# Predictions of a model fitted to DFT for known or invented materials (not simulated directly)

Q: What does ML-r2SCAN + SOC give for Li₇GaSi₃Se₄SO₆ [Cmc2₁]?
A: The conduction spin splitting is 0 meV.

Task: estimate the ML-r2SCAN + SOC result for Na₂AlO₂(OH) [Pnma].
Answer: conduction spin splitting 0 meV

Task: estimate the ML-r2SCAN + SOC result for CaSnGe₂O₆ [C2/c].
Answer: conduction spin splitting 0 meV

Q: What does ML-r2SCAN + SOC give for NaYNp₂O₇ [P2₁/c]?
A: The conduction spin splitting is 0 meV.

Q: What does ML-r2SCAN + SOC give for SrMg₂Al₂As₄ [Cm]?
A: The conduction spin splitting is 0 meV.

Task: estimate the ML-r2SCAN + SOC result for Fr₃CsI₃Cl [Pm3̄m].
Answer: conduction spin splitting 0 meV

Task: estimate the ML-r2SCAN + SOC result for C₃H₅SbO₃ [P2₁/c].
Answer: conduction spin splitting 0 meV

Task: estimate the ML-r2SCAN + SOC result for SiMo₃Se₄S₄ [P3m1].
Answer: conduction spin splitting 1 meV

Task: estimate the ML-r2SCAN + SOC result for AgZnVO₄ [I4̄].
Answer: conduction spin splitting 0 meV

Task: estimate the ML-r2SCAN + SOC result for Sr₄BiAsI₂ [P2/m].
Answer: conduction spin splitting 0 meV

Q: What does ML-r2SCAN + SOC give for Ba₂Nb₂O₇ [Cmc2₁]?
A: The conduction spin splitting is 0 meV.

Q: What does ML-r2SCAN + SOC give for La₂AgInSe₅ [Cmc2₁]?
A: The conduction spin splitting is 0 meV.

Task: estimate the ML-r2SCAN + SOC result for K₂ZnSb(SH)S₃ [P1̄].
Answer: conduction spin splitting 0 meV

Q: What does ML-r2SCAN + SOC give for SrYAlS4 [P21/m]?
A: The conduction spin splitting is 0 meV.

Q: What does ML-r2SCAN + SOC give for CsInCl2F2 [P4/mmm]?
A: The conduction spin splitting is 0 meV.

Q: What does ML-r2SCAN + SOC give for BiMnSe₂I [C2/m]?
A: The conduction spin splitting is 0 meV.

Task: estimate the ML-r2SCAN + SOC result for B₆H₁₆Cl₄As₂Pb [P2₁/c].
Answer: conduction spin splitting 0 meV

Q: What does ML-r2SCAN + SOC give for Li2SnSe2S [Cmc21]?
A: The conduction spin splitting is 0 meV.

Task: estimate the ML-r2SCAN + SOC result for Tl₃Mg₂PaS₆ [C2/m].
Answer: conduction spin splitting 0 meV

Q: What does ML-r2SCAN + SOC give for C₁₃H₁₁S₃Ca₃ [Pc]?
A: The conduction spin splitting is 0 meV.

Q: What does ML-r2SCAN + SOC give for Rb₂Pd₃PtSe₆ [R3̄m]?
A: The conduction spin splitting is 0 meV.

Q: What does ML-r2SCAN + SOC give for Tl₃Mg₂PbF₉ [P3̄m1]?
A: The conduction spin splitting is 0 meV.

Task: estimate the ML-r2SCAN + SOC result for CsBrF6 [R-3m].
Answer: conduction spin splitting 0 meV

Q: What does ML-r2SCAN + SOC give for Cs₂GeSiS₄ [Pmn2₁]?
A: The conduction spin splitting is 1 meV.